According to ML-r2SCAN+rVV10, La3ScTe2 (Immm) has a cohesive energy with spin-orbit coupling of 4.77 eV/atom.
According to ML-r2SCAN, orthorhombic O$_{12}$SnSb$_3$ (Pmmm) has a formation energy with spin-orbit coupling of -1.15 eV/atom.
According to ML-r2SCAN, tetragonal La$_2$InSb (P4/mmm) has a Debye temperature of 191 K.
According to ML-r2SCAN shifted to the HSE06 gap, tetragonal LiAl$_6$GaAg$_2$S$_{12}$ (P-4m2) has a birefringence at 589 nm of 0.026.
According to ML-r2SCAN, ZrMgO3 (R-3) has a volume of 11.6 Å³/atom.
At the ML-r2SCAN level, tetragonal Zr$_2$Co$_2$Zn (P4/mbm) shows a mean interband ε2 from 800 to 2500 nm of 45.4.
According to ML-r2SCAN, triclinic Zn(H$_2$PO$_2$)$_2$ (P-1) has a hole density of states mass of 5.8 m_e.
According to ML-r2SCAN, rhombohedral ReSi$_2$ (R3) has a Debye temperature of the mean phonon frequency of 534 K.